The following values are all machine-learning estimates of the named functional's results, rather than calculations or measurements. Some random noise has been added.

With ML-estimated HSE06, the pairing energy (isolated neutral defects minus neutral pair, positive if bound) for substitutional Ti on the Al site immediately neighbouring a single W interstitial in zinc-blende AlAs is 1.30 eV.
The ML-estimated r2SCAN functional places the interface segregation energy for the Na_i defect at the boundary between SiGe(001) and a film of Lu (remark: an idealized interface) at about -0.9 eV.
For a pair of adjacent defects in Ge (Fd-3m) comprising Te occupying one Ge site and one Pd atom in place of a host Ge atom, the pair binding strength (energy by which the neutral pair lies below its separate neutral constituents) at the ML-estimated HSE06 level of theory is about 2.2 eV.
System: As at a site normally held by Si in the interfacial region of HfGe2/Si(110) (remark: an idealized interface); functional: ML-estimated r2SCAN; dopant segregation energy (best interface site relative to the semiconductor interior, negative if the interface is preferred): -0.55 eV.
